Estimates from a network trained on simulations for known or invented materials (not calculations).

## MgCuN2O7 (space group C2)
ML-r2SCAN results
shear modulus G: 27.3 GPa

## Mo3Nb8MnO32 (space group P1)
ML-r2SCAN results
bulk elastic modulus: 102 GPa

## Na9Li3In4F24 (space group R-3c)
ML-r2SCAN+U and HSE06 results
static relative permittivity: 7.5

## Bi6TeO12 (space group R-3), temperature: 300
ML-r2SCAN+rVV10 results
mean κ_lat at 300 K with no phonon–isotope scattering (r2SCAN phonon BTE): 2.50 W/m·K

## Bi6FeInO12 (space group Pm-3m)
ML-r2SCAN0 results
electronic contribution to the dielectric constant: 5.58

## GaAs0.6875Sb0.3125/In0.25Ga0.75P on GaAs(001)
ML-HSE06 + SOC results
remark: this method failed a lab check
VBO (GaAs0.6875Sb0.3125 − In0.25Ga0.75P): 0.86 eV

## Ga4Rh5Ca2 (space group Fmmm)
ML-r2SCAN results
shear modulus G: 46.2 GPa

## SiSeTe (space group P21/c)
ML-r2SCAN and r2SCAN+rVV10 results
static relative permittivity: 7.6

## Sc8As3SeS4 (space group R-3m)
ML-r2SCAN results
Drude plasma frequency: 4.29 eV

## Fe2BiScO6 (space group Pmc21), (100) surface plane
ML-r2SCAN results
E_vac − E_VBM: 5.14 eV

## Ti3V2Si (space group R-3m)
ML-r2SCAN results
bulk elastic modulus: 132 GPa

## Ba3MgTe4 (space group P-43m)
ML-HSE06 results
electronic contribution to the dielectric constant: 4.72

## a-SiMgON (31.8 at.% Si, 3.1 at.% Mg, 61.8 at.% O and 3.3 at.% N)
ML-r2SCAN with HSE06's shift results
remark: a learned potential made the glass; this method failed a lab check
estimated Tauc bandgap Eg: 6.73 eV

## Ag2SrBaTe2F2 (space group P4mm), O_F
ML-HSE06 results
remark: further charges may be stable
trap level Et − Ev (0/-1): 0.03 eV

## PaCo2K3O6 (space group C2/m), (010) surface plane
ML-r2SCAN results
γ_surf: 0.58 J/m2

## HfMo2 contact to ZnO(0001)
ML-r2SCAN with HSE06 band edges results
remark: this method failed a lab check
n-SBH: -0.28 eV

## Pd6NiTi (space group P4/mmm), (110) surface plane
ML-r2SCAN results
vacuum work function: 4.57 eV

## Ag2CdSiTe4 (space group I222)
ML-HSE06 with spin-orbit coupling results
estimated energy gap: 0.71 eV

## Au4NbCa3 (space group P4/mmm)
ML-r2SCAN results
shear modulus G: 26.8 GPa

## AlAuN2 (space group Pmc21)
ML-HSE06 results
electronic contribution to the dielectric constant: 6.87

## Ni4SbAs3 (space group P-3m1)
ML-r2SCAN results
bulk elastic modulus: 137 GPa

## Ta3Ru/ZrO2 interface
ML-r2SCAN results
remark: a learned potential made the glass
unrelaxed W_sep: 3.58 J/m2

## amorphous Si79Ta21 oxynitride with 61% N
ML-r2SCAN results
remark: a learned potential made the glass
DC dielectric constant: 9.5

## Ga0.1875In0.8125As/AlSb0.25As0.75 heterostructure on a (110) GaAs0.4375Sb0.5625 substrate
ML-HSE06 + SOC results
remark: this method failed a lab check
VBO (In0.8125Ga0.1875As − AlAs0.75Sb0.25): 0.24 eV